{"compound": "Sr₂Mo₈C₃N₆O₁₁", "space_group": "#56", "system": "molybdenum-on-nitrogen antisite defect", "method": "ML-r2SCAN with HSE06 band edges", "remark": "further charges may be stable", "(0/+1) charge transition level above the VBM [eV]": 1.24}
{"compound": "NH₄Tl(NH₃)F₄", "space_group": "#12", "method": "ML-r2SCAN+rVV10", "predicted bandgap [eV]": 3.40}
{"compound": "Ti₂AlN/β-Ga₂O₃(100) Schottky contact", "method": "ML-r2SCAN with HSE06 band edges", "remark": "this method failed a lab check", "n-type Schottky barrier height [eV]": -0.08}
{"compound": "(113) ZrPd₆Bi surface", "space_group": "#123", "method": "ML-r2SCAN+rVV10", "electron work function [eV]": 4.55}
{"compound": "CrPoBr", "space_group": "#216", "method": "ML-r2SCAN+rVV10", "compression modulus [GPa]": 31.5}
{"compound": "(100) Mo₄Ir₃Pt₃W₂ surface", "space_group": "#31", "method": "ML-r2SCAN", "DFT-r2SCAN adsorption energy of atomic fluorine [eV]": -1.22}
{"compound": "Fr₅BiTe₄", "space_group": "#111", "method": "ML-r2SCAN+rVV10", "compression modulus [GPa]": 11.4}
{"compound": "SnGe₃O₈", "space_group": "#71", "system": "niobium at the tin position", "method": "ML-r2SCAN with HSE06 band edges", "remark": "further charges may be stable", "(-1/0) charge transition level above the VBM [eV]": 3.86}